Predictions of a model fitted to DFT for materials that may not exist

Calculations on Y3Rh2AgTe3 [P-62m] with ML-r²SCAN yield a least unscreened plasma energy over polarisations of 1.5 eV.
Calculations on Pt4PdCuSc6Se9 [C2/m] with ML-r²SCAN yield a least unscreened plasma energy over polarisations of 1.2 eV.
Calculations on Sr2V5Zn5 [P63/mmc] with ML-r²SCAN yield a least unscreened plasma energy over polarisations of 1.5 eV.
With ML-r²SCAN, we obtain for SrLaRh2Al4 [Amm2] a least unscreened plasma energy over polarisations of 3.0 eV.